{"formula": "Si₂MoCBr", "sg": "Pmma", "xc": "ML-r2SCAN", "bulk modulus B [GPa]": 58}
{"formula": "CdCr₂O₄(010) surface", "sg": "Pbcm", "xc": "ML-r2SCAN", "surface energy γ [J m-2]": 1.64}
{"formula": "Cs3ScNb2O8", "sg": "P-3m1", "xc": "ML-r2SCAN+D4", "predicted energy band gap [eV]": 4.67}
{"formula": "Co₆NiP₄(101̄5) surface", "sg": "P6̄m2", "xc": "ML-r2SCAN", "adsorption energy E_ads of N at the r2SCAN level [eV]": -0.37}
{"formula": "a-Si₀.₆₃Ca₀.₃₇OxNy (N/(N+O) = 0.05)", "xc": "ML-r2SCAN", "remark": "a learned potential made the glass", "low-frequency dielectric constant": 7.7}
{"formula": "a-Al₀.₇₁Si₀.₁₈Y₀.₁₁OxNy (N/(N+O) = 0.67)", "xc": "ML-r2SCAN", "remark": "a learned potential made the glass", "low-frequency dielectric constant": 11.0}
{"formula": "amorphous Au42Al38Si20 oxide", "xc": "ML-r2SCAN+rVV10", "remark": "a learned potential made the glass", "mass density [g/cm³]": 5.56}
{"formula": "Al₀.₇₅Ga₀.₂₅N–Mg₀.₂₅Cd₀.₀₆₂₅Zn₀.₆₈₇₅O heterointerface on GaN(0001)", "xc": "ML-HSE06 + SOC", "remark": "this method failed a lab check", "band offset VBM(Al₀.₇₅Ga₀.₂₅N) − VBM(Mg₀.₂₅Cd₀.₀₆₂₅Zn₀.₆₈₇₅O) [eV]": -0.31}
{"formula": "Ag₂GaAlSe₄", "sg": "P1̄", "xc": "ML-r2SCAN", "shear modulus [GPa]": 15.4}
{"formula": "a-Zr₀.₄₃Si₀.₃₁Hf₀.₂₆O₂", "xc": "ML-r2SCAN+rVV10", "remark": "a learned potential made the glass", "Young's modulus (Y) [GPa]": 111}
{"formula": "PtCu₅Au₆(010) surface", "sg": "Immm", "xc": "ML-r2SCAN", "work function φ [eV]": 4.96}
{"formula": "LiPb2NO6", "sg": "C2/m", "xc": "ML-r2SCAN", "hole effective mass mp* [m0]": 1.96}
{"formula": "rhodium(110) contact to 1L-InSe", "xc": "ML-r2SCAN+rVV10 with HSE06 band edges", "remark": "this method failed a lab check", "Schottky barrier height for electrons [eV]": 0.70}
{"formula": "CuPd(110) deposited on β-silicon nitride-structured silicon nitride (101̄0)", "xc": "ML-r2SCAN+rVV10 with HSE06 band edges", "Schottky barrier height for electrons [eV]": 3.90}
{"formula": "a-Ge₅Sb₂₃Se₇₂", "xc": "ML-r2SCAN", "remark": "a learned potential made the glass", "low-frequency dielectric constant": 18.4}
{"formula": "MgSn₂O₅", "sg": "Cmcm", "case": "Sn-on-Mg antisite defect", "xc": "ML-DD-RSH-CAM", "remark": "further charges may be stable", "donor level (1+/0) above Ev [eV]": 4.92}